Neural-network predictions for real and hypothetical materials (not simulated directly).

ML-r2SCAN+rVV10 predicts that the magnesium antimonide MgSb2 (#33) has an estimated band gap of 1.2 eV.